## Ca2ZnGa(10-1) slab [P2_1/m]
ML-DFT (r2SCAN) results
vacuum work function: 2.62 eV

## MgAg (110) on NiTiO3 (10-11)
ML-r2SCAN+rVV10 with HSE06 band edges results
remark: this method failed a lab check
n-type SBH: 1.00 eV

## amorphous SrO–HfO2–ZrO2–Al2O3 (54.5 mol% SrO, 30.4 mol% HfO2, 10.5 mol% ZrO2, 4.7 mol% Al2O3)
ML-r2SCAN with HSE06's shift results
remark: a learned potential made the glass; this method failed a lab check
predicted Tauc optical gap: 5.22 eV

## amorphous SiO2–Ta2O5–Y2O3 (79.5 mol% SiO2, 15.7 mol% Ta2O5, 4.8 mol% Y2O3)
ML-hybrid DFT (HSE06) results
remark: a learned potential made the glass
predicted E_gap (incl. tail states): 5.21 eV